Output of a DFT surrogate for real and hypothetical materials

Task: estimate the ML-r2SCAN+rVV10 result for TiOF2 (Pnna).
Answer: conduction-band effective mass 2.76 m₀

Task: estimate the ML-r2SCAN+rVV10 result for AuGaS$_2$ (C2/c).
Answer: conduction-band effective mass 0.40 m₀

Task: estimate the ML-r²SCAN result for Ba$_6$Zn$_6$HfS$_{14}$ (I4/mcm).
Answer: conduction-band effective mass 1.30 m₀

Task: estimate the ML-r2SCAN+rVV10 result for Bi$_2$TeS$_5$ (Cmcm).
Answer: conduction-band effective mass 0.240 m₀

Task: estimate the ML-r2SCAN+rVV10 result for BiIn$_2$S$_4$ (P4/nnc).
Answer: conduction-band effective mass 0.80 m₀

Q: What does ML-r2SCAN+rVV10 give for WCsO$_2$ (P2$_1$/m)?
A: The conduction-band effective mass is 1.13 m₀.

Q: What does ML-r2SCAN+rVV10 give for SrUZrS6 (P-31c)?
A: The conduction-band effective mass is 18.2 m₀.

Q: What does ML-r2SCAN+rVV10 give for AgPbBiTe$_3$ (P3m1)?
A: The conduction-band effective mass is 0.221 m₀.

Task: estimate the ML-r2SCAN+rVV10 result for Cs2BaPb2S4 (C2/m).
Answer: conduction-band effective mass 0.47 m₀

Q: What does ML-r²SCAN give for Pb$_6$H$_2$N$_3$Cl (P$\bar{3}$m1)?
A: The conduction-band effective mass is 0.30 m₀.

Q: What does ML-r²SCAN give for BaMg$_7$P$_4$O$_{18}$ (C2)?
A: The conduction-band effective mass is 0.49 m₀.

Q: What does ML-r²SCAN give for Ca2NI (P63/mmc)?
A: The conduction-band effective mass is 0.64 m₀.

Q: What does ML-r²SCAN give for AuLuSnSeS$_2$ (Cmcm)?
A: The conduction-band effective mass is 0.39 m₀.

Q: What does ML-r²SCAN give for K3Rb3AsPSe8 (P-421c)?
A: The conduction-band effective mass is 0.98 m₀.

Q: What does ML-r²SCAN give for NaVO$_2$F$_2$ (P2$_1$/c)?
A: The conduction-band effective mass is 5.0 m₀.

Task: estimate the ML-r2SCAN+rVV10 result for ErHICl (P6$_3$mc).
Answer: conduction-band effective mass 1.27 m₀